# Predictions of a model fitted to DFT for real and hypothetical materials (not simulated directly)

Crystal  Space group  Method  Remark  Result
Er₂Cr₂FeCoSi₄  I4/mmm  ML-DFT-r2SCAN  4f moments left out  magnetic moment 0.001 μ_B/atom
LaIr₄Pt₈  I4/mmm  ML-DFT-r2SCAN  -  cohesive energy with SOC 5.73 eV per atom